Surrogate-model predictions

estimated HSE06 hybrid DFT run on monoclinic hafnium oxide, (Si_{Hf}–Na_{i}) defect complex finished: binding energy (positive if they attract) (Fermi level at the host's own trapped hole's level) = 0.29 eV